Calculated results with some random noise added

Compound	Case	Method	Migration barrier in the (0 0 1) plane [eV]
wurtzite ZnO	tin–vacancy pair moving on the zinc sublattice, q = 0	approximate hybrid DFT (HSE06)	1.13